Please note that all values here are machine-learned estimates of the indicated method's results, not actual calculations or measurements. Some random noise has been added.

This section concerns W$_2$C(111) coated with Mo(110), with nitrogen at 12.2 atoms per nm² at the boundary (remark: not checked against measurements), whose impurity-modified work of separation in ML-estimated r²SCAN is 3.2 J m-2.
If ML-estimated r²SCAN is used for a film of Au(111) on WO$_3$(001) with fluorine at 0.60 monolayer coverage at the interface (remark: not checked against measurements), the resulting relaxed work of separation (cost per unit area of detaching the film, with the impurity on the more favourable face) is about 0.21 J m-2.
Within the ML-estimated r²SCAN approximation, the relaxed separation work for the Rh(111)/LaAlO$_3$(10$\bar{1}$0) boundary decorated with 1.1e15 magnesium atoms per square centimetre (remark: not checked against measurements) takes the value about 0.82 J m-2.
For a system consisting of the TiN(001)/TiSi-terminated Ti$_5$Si$_3$(0001) junction incorporating 9.1 chlorine atoms per square nanometre (remark: not checked against measurements), the ML-estimated r²SCAN impurity-modified work of separation is about 0.84 J m-2.
For a system consisting of OsB$_2$(110) coated with Bi(0001), with 1.1e15 chlorine atoms per square centimetre at the boundary (remark: not checked against measurements), the ML-estimated r²SCAN relaxed work of separation is 0.3 J m-2.
